Machine-learning estimates, not calculations

estimated HSE06 predicts that the Sc_Ti-N_i complex in rutile (TiO2) (remark: shallow levels aren't counted) has a ε(+2/+1) referenced to the valence band edge of 0.76 eV. ML-HSE06 gives a nearest-neighbor pair of a zinc atom occupying a silicon site and fluorine replacing an oxygen atom in α-quartz SiO2 (P3221) a charge-neutral pair binding energy of 6.48 eV.